Crystal; Space group; Method; E_form [eV/atom]
PtZr2O6; C2/m; ML-r2SCAN; -2.60
NaMn2N2F; Pmn21; ML-LDA; -1.07